Output of a DFT surrogate for possibly hypothetical materials (not calculations)

ML-r2SCAN run on CuPtZnY (F-43m) finished: average volume per atom = 17.4 Å³/atom